Neural-network predictions for real and hypothetical materials (not first-principles results):

According to ML-HSE, CaInS₄Sc (space group P4̄m2, no. 115) has an estimated E_g of 2.1 eV.
At the ML-r2SCAN+D4 level, Ga₃Ta₄Te₂ (space group R3m, no. 160) shows an incompressibility of 64 GPa.
According to ML-r2SCAN+rVV10, P31c Si3N4(10-10) on P42/mnm SnO2(100), fit 2 (remark: this method failed a lab check) has a work of separation of 2.6 J m⁻².
According to ML-r2SCAN with HSE06's shift, a-Bi₂₀Si₁₂Sb₁₆Te₅₂ (at.%) (remark: a learned potential made the glass; this method failed a lab check) has an estimated Tauc bandgap E_g of 0.8 eV.
According to ML-r2SCAN+rVV10 with HSE06 band edges, NaCl(110) covered by NiAl(110) has a Schottky barrier Φ_n of 3.0 eV.
According to ML-r²SCAN, Pd with Mo in solid solution (850 K) has a grain boundary segregation free energy of -0.2 eV.
At the ML-r²SCAN level, YAu on top of Si(111), with Ga segregation shows an energy per unit interface area of 0.2 J m⁻².
At the ML model of a dielectric-dependent hybrid + SOC level, LaAl0.25Sc0.75O3/K0.5Ag0.5Ta0.25Nb0.75O3 on KTaO3(001) (remark: this method failed a lab check) shows an electron barrier from LaAl₀.₂₅Sc₀.₇₅O₃ into K₀.₅Ag₀.₅Ta₀.₂₅Nb₀.₇₅O₃ of -3.2 eV.
According to ML-r2SCAN+rVV10 with HSE06 band edges, ZnSiO₃(100) (C2/c) on an In₂Si₂O₇(110) (C2/m) substrate has a hole barrier from ZnSiO₃ into In₂Si₂O₇ of 0.4 eV.
According to an ML model of a learned potential, a-Al₀.₅Si₀.₅O₁.₂₃N₀.₃₅ has a density ρ of 2.7 g/cm³.
According to ML-r2SCAN with HSE06 band edges, W₅Si₃ on top of InGaP₂(001) (remark: this method failed a lab check) has a Schottky barrier Φ_n of 0.8 eV.
At the ML-r²SCAN level, a dilute Si solute in Hf (space group P63/mmc) shows a solution enthalpy referenced to the pure solute element of -0.6 eV.
At the ML-r²SCAN level, the (011̄8) surface plane of Ir₃Nb₈ (space group R3̄, no. 148) shows an energy of sulfur adsorption with the regularized-restored SCAN (r²SCAN) functional of -3.5 eV.
At the ML-r²SCAN level, CdGa₂P₄Sn (space group I4̄3m, no. 217) shows an E_form of -0.3 eV atom⁻¹.
At the ML-HSE06 + SOC level, In0.25Ga0.75P0.9375Sb0.0625/Ge on Ge(110) (remark: this method failed a lab check) shows a hole barrier from In₀.₂₅Ga₀.₇₅P₀.₉₃₇₅Sb₀.₀₆₂₅ into Ge of -0.8 eV.
According to ML-HSE, an iron dopant on a germanium site (Fe_Ge) in argyrodite Ag₈GeS₆ (remark: further charges may be stable) has an E(0/-) - E_VBM of 0.2 eV.